Crystal  Space group  Method  ρ [g cm⁻³]
Ba4Al27Sn21Bi6Te5  R3m, rhombohedral  ML-r²SCANh  5.02
Cs3Ta4Cu5Se14  P2, monoclinic  ML-r²SCAN+rVV10  5.66
ordered Hg0.8Mg0.2Se  I-4, tetragonal  ML-DFT-r2SCAN  7.06
Mn2BiCl  R-3m  ML-r²SCAN+rVV10  6.31
TiV6O17  C2  ML-DFT-HSE06  2.87
Ge2B2Bi4O13  Pba2  ML-DFT-HSE06  7.26
Sc2Nb5N5  F222, orthorhombic  ML-DFT-r2SCAN  6.98
ScB(OH)2F4  Imma, orthorhombic  ML-DFT-HSE06  2.25